Machine-learning estimates, not calculations

At the surrogate r2SCAN+rVV10 level, trigonal La2O3(0001)/cubic RuGe(100) shows a work of interfacial separation of 1.45 J/m2.
According to surrogate r2SCAN+rVV10, B3 AlSb(111)B/chalcopyrite-type CuPN2(100) has a work of interfacial separation of 1.99 J/m2.